Surrogate-model predictions

According to surrogate r2SCAN+rVV10, Fm-3m ZrC(100) on F-43m InP(110) (remark: this method failed a lab check: work of separation) has an interfacial work of separation of 0.97 J m⁻².